# Learned estimates of DFT results for real and hypothetical materials (not simulated directly)

Q: What does ML-r²SCAN give for Ga$_2$InZn (P4/mmm)?
A: The ρ·λ is 7.0 ×10⁻¹⁶ Ω m².

Task: estimate the ML-r²SCAN result for Pd4AuZn3 (P4/mmm).
Answer: single-crystal elastic constant C12 112 GPa

Task: estimate the ML-r²SCAN result for Hg$_2$NiSnCu (Cmcm).
Answer: V/N 18.6 Å3/atom

Task: estimate the ML-r²SCAN result for Zn$_3$RhSr$_2$ (Fmmm).
Answer: Im ε$_{inter}$ at ħω = 1.5 eV 15.6

Q: What does ML-r2SCAN+rVV10 shifted to the HSE06 gap give for PbCd$_3$Rb$_6$O$_3$F$_8$ (P$\bar{1}$)?
A: The ν$_d$ is 24.0.

Task: estimate the ML-r²SCAN result for Pd$_2$NiAs$_2$ (Ibam).
Answer: lowest volume plasmon energy E$_p$ 17.9 eV

Q: What does ML-r2SCAN+rVV10 give for Sr6Pd2Cu (C2/m)?
A: The estimated E$_g$^SOC is 0.00 eV.

Q: What does ML-r²SCAN give for MgSn9Ga2 (P4/mmm)?
A: The lightness (L*) is 95.0.

Task: estimate the ML-r²SCAN result for Cd$_2$Be$_2$Ge$_4$Te$_3$As$_{10}$ (I$\bar{4}$).
Answer: largest longitudinal piezoelectric modulus d 1.7 pC/N

Task: estimate the ML-r²SCAN result for Ga$_2$InPt$_2$Sc (P6$_3$mc).
Answer: worst-axis ρ$_{0λ}$ 13.9 ×10⁻¹⁶ Ω m²

Q: What does ML-r²SCAN give for Hf2RhCu (P21/m)?
A: The universal elastic anisotropy (A$_U$) is 2.16.

Task: estimate the ML-r²SCAN result for Pt$_2$Ag$_5$Ni$_3$Al$_{10}$ (P4$_2$).
Answer: minimum unscreened plasma frequency 4.65 eV

Task: estimate the ML-r²SCAN result for Au$_2$PdSc$_2$ (P4/mbm).
Answer: formation energy per atom including spin-orbit coupling -0.84 eV per atom

Task: estimate the ML-r2SCAN+rVV10 result for CaAgInSe3 (P21/m).
Answer: universal elastic anisotropy (A$_U$) 1.03

Task: estimate the ML-r2SCAN+rVV10 and r2SCAN result for Ba$_3$N$_2$C (P1).
Answer: maximum thickness-shear-mode (TSM) coupling coefficient k² 5.4 %

Task: estimate the ML-r²SCAN result for Cu$_4$MgF$_{12}$ (Im$\bar{3}$).
Answer: Pugh's ratio B/G 1.88